Estimated by a model fitted to DFT

## Sr3Sn2O7 (100) on top of RbH (100)
surrogate r²SCAN+rVV10 results
work of separation W_sep: 0.8 J/m²

## Imm2 Cu2GeTe3(121) on P-31m SrSb2O6(11-20)
surrogate r²SCAN+rVV10 results
remark: this method failed a lab check: work of separation
work of separation W_sep: 1 J/m²

## Al (100) on top of Ta2B (211)
surrogate r²SCAN+rVV10 results
work of separation W_sep: 3.8 J/m²

## V2B3 (010) on top of IrO2 (110)
surrogate r²SCAN+rVV10 results
work of separation W_sep: 4.5 J/m²